Rough figures, taken from calculations and perturbed at random

* alpha-quartz silicon(IV) oxide in P3221, H in an interstitial position next to Mg at the Si position (H_i–Mg_Si): approximate HSE (remark: the host may rearrange around Mg_Si–H_i(+2); the host may rearrange around Mg_Si(+1); a lower state of Mg_Si(+1) may be missing) Eb for Mg_Si^{+1} + H_i^{+1} ⇌ (Mg_Si-H_i)^{+2} (isolated defects minus complex) 1.36 eV